compound & functional & remark & φ$_{Bn}$ [eV] \\
\hline
Ru(10-11)/single-layer MoSSe (Se side down) junction & ML-r2SCAN+rVV10 with HSE06 band edges & this method failed a lab check & 0.98 \\